## 1L BiOBr contacted by Ru(10-11)
ML-r²SCAN+rVV10 with HSE06 band edges results
remark: this method failed a lab check
Ec − EF at the interface: -0.49 eV

## 1L PtS2 contacted by CuZn(110)
ML-r²SCAN+rVV10 with HSE06 band edges results
remark: this method failed a lab check
Ec − EF at the interface: 1.01 eV

## 1L ZrNCl contacted by Pd(111)
ML-r²SCAN+rVV10 with HSE06 band edges results
remark: this method failed a lab check
Ec − EF at the interface: 0.27 eV

## 1L BiOBr contacted by As(0001)
ML-r²SCAN+rVV10 with HSE06 band edges results
remark: this method failed a lab check
Ec − EF at the interface: -0.14 eV

## 1L SnS2 contacted by Pb(100)
ML-r²SCAN+rVV10 with HSE06 band edges results
remark: this method failed a lab check
Ec − EF at the interface: 0.18 eV

## 1L antimonene contacted by Pb(111)
ML-r²SCAN+rVV10 with HSE06 band edges results
remark: this method failed a lab check
Ec − EF at the interface: 0.64 eV

## 1L h-BN contacted by NiSi2(110)
ML-r²SCAN+rVV10 with HSE06 band edges results
remark: this method failed a lab check
Ec − EF at the interface: 3.38 eV

## 1L PtSe2 contacted by NbSe2
ML-r²SCAN+rVV10 with HSE06 band edges results
remark: this method failed a lab check
Ec − EF at the interface: 1.34 eV

## 1L GaS contacted by Ti(10-11)
ML-r²SCAN+rVV10 with HSE06 band edges results
remark: this method failed a lab check
Ec − EF at the interface: 1.70 eV

## 1L MoSSe (S side down) contacted by Ni(100)
ML-r²SCAN+rVV10 with HSE06 band edges results
remark: this method failed a lab check
Ec − EF at the interface: 0.68 eV

## 1L PdSe2 contacted by Ti2CCl2
ML-r²SCAN+rVV10 with HSE06 band edges results
remark: this method failed a lab check
Ec − EF at the interface: 1.02 eV

## 1L MoTe2 contacted by Pd(100)
ML-r²SCAN+rVV10 with HSE06 band edges results
remark: this method failed a lab check
Ec − EF at the interface: 0.86 eV

## 1L PbI2 contacted by PdTe2
ML-r²SCAN+rVV10 with HSE06 band edges results
remark: this method failed a lab check
Ec − EF at the interface: 0.51 eV

## 1L ZrNCl contacted by TiS2
ML-r²SCAN+rVV10 with HSE06 band edges results
remark: this method failed a lab check
Ec − EF at the interface: 1.37 eV

## monolayer Bi2Te3 on Zn(0001)
ML-r²SCAN+rVV10 with HSE06 band edges results
remark: this method failed a lab check
Ec − EF at the interface: -0.67 eV

## 1L PtTe2 contacted by CoSi2(110)
ML-r²SCAN+rVV10 with HSE06 band edges results
remark: this method failed a lab check
Ec − EF at the interface: 0.89 eV